Machine-learning estimates, not calculations

Q: What does ML-predicted r2SCAN give for Zr_Si bound to a nearest-neighbour Si vacancy in the -2 charge state in 3C-SiC?
A: The rate-limiting migration barrier is 4.01 eV.

Task: estimate the ML-predicted r2SCAN result for vacancy-mediated Te_O (V_O partner) in charge state +2 in HfO2 (polar orthorhombic).
Answer: migration barrier 2.27 eV

Task: estimate the ML-HSE06 result for the Ti_Zr-Mn_i pair in m-ZrO2.
Answer: binding energy for all-neutral constituents 0.63 eV